At the ML-r2SCAN with HSE06's shift level, amorphous In6Se61S33 (remark: a learned potential made the glass; this method failed a lab check) shows an estimated Tauc bandgap Eg of 1.5 eV.
According to ML-r2SCAN with HSE06's shift, SiO2-P2O5-B2O3 glass (molar ratio 80.2:10.2:9.6) (remark: a learned potential made the glass; this method failed a lab check) has an estimated Tauc bandgap Eg of 7.9 eV.
At the ML-r2SCAN with HSE06's shift level, Al0.49Ca0.3Si0.21O0.87N0.39 glass (remark: a learned potential made the glass; this method failed a lab check) shows an estimated Tauc bandgap Eg of 4.8 eV.
According to ML-r2SCAN with HSE06's shift, amorphous Mg50Ga47Si3 oxide (remark: a learned potential made the glass; this method failed a lab check) has an estimated Tauc bandgap Eg of 3.7 eV.
According to ML-r2SCAN with HSE06's shift, Ta0.45Sn0.32Y0.17La0.06O0.93N0.79 glass (remark: a learned potential made the glass; this method failed a lab check) has an estimated Tauc bandgap Eg of 3.0 eV.
At the ML-r2SCAN with HSE06's shift level, TiO2-Ta2O5-SiO2 glass (molar ratio 79.6:7.5:12.9) (remark: a learned potential made the glass; this method failed a lab check) shows an estimated Tauc bandgap Eg of 4.1 eV.
According to ML-r2SCAN with HSE06's shift, SiO2-Al2O3-La2O3-B2O3 glass (molar ratio 52.9:23.5:19.9:3.7) (remark: a learned potential made the glass; this method failed a lab check) has an estimated Tauc bandgap Eg of 6.4 eV.
At the ML-r2SCAN with HSE06's shift level, Al2O3-La2O3 glass (molar ratio 79:21) (remark: a learned potential made the glass; this method failed a lab check) shows an estimated Tauc bandgap Eg of 6.2 eV.